The following values are all machine-learning estimates of the named functional's results, rather than calculations or measurements. Some random noise has been added.

Note that the ML-r²SCAN segregation energy (minimum dopant energy over interface sites minus its energy within the semiconductor) for Mg occupying one Si site at the plane of contact between a-Lu0.8Ti0.2O1.6 and Si (001) (remark: an idealized interface; a learned potential made the glass) is about -1.6 eV.
Note that the ML-HSE E_bind for neutral pair from neutral constituents (positive means attraction) for the N_Ge-Ruᵢ complex in diamond-cubic Ge (Fd3̄m) is about 1.8 eV.
The entry for the S-Zr pair (S_O–Zr_In) in InGaZnO4 (P2/m, ordered alloy) records the ML-HSE pair binding energy (neutral pair from neutral constituents, positive means attraction) as -0.1 eV.
ML-r²SCAN predicts the dopant segregation energy (best interface site relative to the semiconductor interior, negative if the interface is preferred) for the C-on-Si substitution at the interface of Pd on Si (001) (remark: an idealized interface) to be about -1.0 eV.
For a pair made of the Al interstitial and Cu incorporated on the B sublattice in h-boron nitride, the binding energy (positive if they attract) (between neutral defects) at the ML-HSE level of theory is 8.99 eV.
Turning to H_{N}–Te_{N} in AlN, the ML-HSE binding energy (positive if they attract) (between neutral defects) amounts to 3.4 eV.
The ML-r²SCAN impurity-modified work of separation for ZrO2 (-111) (baddeleyite type) covered first with 9.8e14 C atoms per square centimetre and then with Re (0001) (remark: not checked against measurements) is about 0.9 J m⁻².
Estimated E_b (neutral defects, energy cost of separating the pair) for Be on Ge's site next to Cl on Ge's site in diamond-cubic Ge (Fd-3m) (ML-HSE): 1.9 eV.
Within the ML-HSE approximation, the complex binding energy for neutral defects (positive if bound) for the platinum-tantalum pair (Pt$_{\mathrm{Ti}}$–Ta$_{\mathrm{i}}$) in tetragonal STO takes the value 7.17 eV.
With exchange and correlation described by ML-HSE, the binding energy of the complex (neutral defects, isolated defects minus complex) for a Hf-vacancy complex (V_Ge–Hf_Ge) in Ge is 2.4 eV.
For the complex formed when a single C interstitial joins a dopant-vacancy complex of composition Si2V in diamond-cubic germanium (remark: all defects neutral), the interstitial trapping energy at the ML-HSE level of theory is 5.3 eV.
For reference, the ML-HSE binding energy of the complex for neutral defects (energy cost of separating the pair) for V_Mg-S_i in B1 magnesium monoxide is 4.0 eV.
The interstitial trapping energy that ML-HSE assigns to diamond-cubic germanium (Fd-3m) containing the H_i defect attached to the C3V complex (remark: all defects neutral) is 3.6 eV.
The ML-HSE data give the pairing energy (neutral pair from neutral constituents, > 0 is attractive) for In on Si's site next to interstitial Ni in diamond cubic Si (Fd-3m) as about 1.1 eV.
According to ML-HSE, the binding energy (positive if they attract) (between neutral defects) for the S-La pair (S_i–La_Ge) in zinc-blende SiGe (ordered alloy) equals 2.1 eV.
For reference, the ML-HSE binding energy (neutral pair from neutral constituents, positive = bound) for an oxygen–hafnium defect pair (O_Si–Hfᵢ) in zinc-blende SiGe (ordered mixed crystal) is 3.28 eV.
Estimated binding energy (positive if they attract) (between neutral defects) for C on Ge's site next to Ti on Ge's site in diamond-cubic Ge (Fd-3m) (ML-HSE): about 1.5 eV.
The interstitial trapping energy that ML-HSE assigns to a complex of one vacancy and three P on adjoining lattice sites in diamond cubic Si (Fd-3m) with a single Cu interstitial attached (remark: all defects neutral) is 3.8 eV.
